{"formula": "amorphous Nb60Ti18W16Si6 oxide", "xc": "ML-r²SCAN+rVV10", "remark": "a learned potential made the glass", "formation energy per atom [eV/atom]": -2.79}
{"formula": "amorphous Al0.75Hf0.25O0.65N0.65", "xc": "ML-r²SCAN+rVV10", "remark": "a learned potential made the glass", "formation energy per atom [eV/atom]": -2.34}
{"formula": "amorphous Ca0.72Ta0.28O0.817N0.402", "xc": "ML-r²SCAN+rVV10", "remark": "a learned potential made the glass", "formation energy per atom [eV/atom]": -2.53}
{"formula": "amorphous Hf0.45Zr0.23Si0.18Al0.14O0.754N0.784", "xc": "ML-r²SCAN+rVV10", "remark": "a learned potential made the glass", "formation energy per atom [eV/atom]": -2.46}
{"formula": "amorphous Ni73Ti16Cu11", "xc": "ML-r2SCAN meta-GGA", "remark": "a learned potential made the glass", "formation energy per atom [eV/atom]": -0.12}
{"formula": "amorphous Zn77W23 oxide", "xc": "ML-r²SCAN+rVV10", "remark": "a learned potential made the glass", "formation energy per atom [eV/atom]": -1.82}
{"formula": "amorphous 73.6HfO2·13.5SiO2·9.3TiO2·3.6K2O", "xc": "ML-r²SCAN+rVV10", "remark": "a learned potential made the glass", "formation energy per atom [eV/atom]": -3.54}
{"formula": "amorphous 46.9TiO2·23.5Al2O3·29.6HfO2", "xc": "ML-r²SCAN+rVV10", "remark": "a learned potential made the glass", "formation energy per atom [eV/atom]": -3.38}
{"formula": "amorphous Si6Se71Ge23", "xc": "ML-r²SCAN+rVV10", "remark": "a learned potential made the glass", "formation energy per atom [eV/atom]": -0.19}
{"formula": "amorphous Ni34N19W37H10 at 2.897 g/cm³", "xc": "ML-r²SCAN+rVV10", "remark": "a learned potential made the glass", "formation energy per atom [eV/atom]": 0.23}
{"formula": "amorphous Hf0.52Si0.2Zr0.16Sr0.12O0.863N0.678", "xc": "ML-r²SCAN+rVV10", "remark": "a learned potential made the glass", "formation energy per atom [eV/atom]": -2.62}
{"formula": "amorphous Ga40Al37Hf23", "xc": "ML-r²SCAN+rVV10", "remark": "a learned potential made the glass", "formation energy per atom [eV/atom]": -0.25}